Learned estimates of DFT results for possibly hypothetical materials (not calculations).

We ran ML-DFT-HSE06 on triclinic Cs$_{3}$ScBiF$_{10}$ in P$\bar{1}$, #2 and found that its estimated E$_{gap}$ is 1.6 eV.
When the interface of YGa$_{0.75}$Sc$_{0.25}$O$_{3}$ with LaAl$_{0.75}$Ga$_{0.25}$O$_{3}$, pseudomorphic on YGa$_{0.75}$Sc$_{0.25}$O$_{3}$(001) is calculated with an ML model of a dielectric-dependent hybrid+SOC (remark: this method failed a lab check), the VBO (YGa$_{0.75}$Sc$_{0.25}$O$_{3}$ relative to LaAl$_{0.75}$Ga$_{0.25}$O$_{3}$) is -0.2 eV.
We ran ML-r2SCAN+rVV10 on monoclinic Sr$_{6}$Y$_{4}$In$_{5}$Ir$_{5}$ in Cm, #8 and found that its ΔE$_{f}$ is -0.5 eV per atom.
When an orthorhombic TmAl$_{4}$(011) slab in Imma, #74 is calculated with ML-DFT-r2SCAN, the vacuum work function is 4.2 eV.